Within ML-DFT-r2SCAN, YCdC (space group C2/m) is found to have an E of 74 GPa.
Co5B2 (space group Cmmm) was studied in ML-DFT-r2SCAN, where its E equals 292 GPa.
ScHf4Si4N11 (space group P63/mmc) was studied in ML-DFT-r2SCAN, where its E equals 251 GPa.
Zr5PtSb3 (space group P63/mcm) was studied in ML-DFT-PBEsol, where its E equals 163 GPa.
Sn6Se5S (space group C2/m) was studied in ML-r2SCAN+rVV10, where its E equals 79 GPa.
LiAl2InGe5Se6 (space group Cm) was studied in ML-r2SCAN+rVV10, where its E equals 54 GPa.
Within ML-DFT-r2SCAN, Os2Cu2In (space group P4/mbm) is found to have an E of 199 GPa.
Within ML-DFT-r2SCAN, Sc5Si3 (space group Pnma) is found to have an E of 149 GPa.